# Output of a DFT surrogate for known or invented materials (not calculations)

Bi2 S2 Se1 (space group R$\bar{3}$m) | ML-evGW0 | estimated E$_g$: 1.0 eV
amorphous Ba38Ni24Ta21Ti17 oxide | ML-r2SCAN meta-GGA (remark: a learned potential made the glass) | static relative permittivity: 15
Ag2 Ba7 Pd3 Sb8 (space group C2/m) | ML-r²SCAN+rVV10 | estimated E$_g$: 0.0 eV
Ga (gallium) (space group I4$_1$/amd), dilute La dopant | ML-r2SCAN meta-GGA | solution energy relative to the elemental solute: -0.8 eV
Hg1 Nb2 (space group I4/mmm), (103)-oriented surface | ML-r2SCAN meta-GGA | work function: 4.5 eV
Ca1 O9 Ru2 Sr3 (space group P$\bar{3}$m1) | ML-PBEsol+U | static dielectric constant κ: 36
β-Ga$_{1.75}$Al$_{0.25}$O$_3$–β-Ga$_{1.5}$In$_{0.5}$O$_3$ heterointerface (substrate: β-Ga$_2$O$_3$(010)) | an ML model of a dielectric-dependent hybrid + spin-orbit coupling (remark: this method failed a lab check) | conduction band offset of β-In$_{0.5}$Ga$_{1.5}$O$_3$ with respect to β-Al$_{0.25}$Ga$_{1.75}$O$_3$: -0.7 eV
Al0.6875Ga0.3125As0.875Sb0.125/InP on GaSb(001) | ML-HSE06 + spin-orbit coupling (remark: this method failed a lab check) | valence band offset of Al$_{0.6875}$Ga$_{0.3125}$As$_{0.875}$Sb$_{0.125}$ with respect to InP: 0.3 eV
F-43m TiCoSb(110) on I-42d CuInS2(110) | ML-r²SCAN+rVV10 with HSE06 band edges | valence band offset of TiCoSb with respect to CuInS$_2$: 0.3 eV
Cr1 Cu1 Ge1 S4 (space group Imma), (211)-oriented surface, from the bulk band edges | ML-r2SCAN meta-GGA | ionisation energy: 5.7 eV
O5 Ru2 (space group C2/c), (010)-oriented surface | ML-RPBE | RPBE adsorption energy of Cl: 0.4 eV
PdH/diamond (100) | ML-r²SCAN with HSE06 band edges (remark: this method failed a lab check) | n-type Schottky barrier height: 4.4 eV
Na2Mn3Si3O10 (space group C2/c), (21-1) surface | ML-r2SCAN meta-GGA | E$_{surf}$: 0.9 J/m2
RbBO$_2$ (rubidium metaborate) (space group R$\bar{3}$c), at 300 K | ML-r2SCAN meta-GGA | κ$_{lat}$ without phonon-isotope scattering: 0.8 W m⁻¹ K⁻¹
amorphous B62H22N16 at 1.861 g/cm³ | ML-r²SCAN+rVV10 (remark: a learned potential made the glass) | tensile modulus: 156 GPa
Ca2 O6 Os1 Y1 (space group P2$_1$) | ML-HSE06 hybrid DFT | electronic contribution to the dielectric constant: 4.4
YCdInS3 (space group Pnma) | ML-r2SCAN meta-GGA | electron effective mass: 0.8 m₀
amorphous B$_{0.4}$Si$_{0.32}$Al$_{0.28}$O$_{1.66}$ | ML-r²SCAN with HSE06's shift (remark: a learned potential made the glass; this method failed a lab check) | estimated Tauc gap energy E$_T$: 7.1 eV
TiTcO4 (space group P21/c) | ML-r²SCAN+U and HSE06 | electronic contribution to the dielectric constant: 7.4
Y7Cu3 (space group P63mc), (10-10) surface | ML-r2SCAN meta-GGA | work function: 3.0 eV
Fm-3m Rh(100) on F-43m ZnSe(100) | ML-r²SCAN+rVV10 with HSE06 band edges (remark: this method failed a lab check) | n-type Schottky barrier height: 1.6 eV
Al4 Cr1 Rh5 (space group Cmmm) | ML-r2SCAN meta-GGA | estimated E$_g$: 0.0 eV
ZrTa2MnPd2O12 (space group Pc), (110) surface, from the bulk band edges | ML-HSE06 hybrid DFT | ionisation energy: 7.5 eV
Sr4V4W8O23 (space group I4mm) | ML-r2SCAN meta-GGA | estimated E$_g$: 0.0 eV